Estimated by a model fitted to DFT

According to ML-estimated HSE06, Hf in place of one O atom paired with substitutional Mn on the Hf sublattice in HfO2 (Pca21) has a binding energy when E_F lies at the host's own trapped hole's level of -0.24 eV.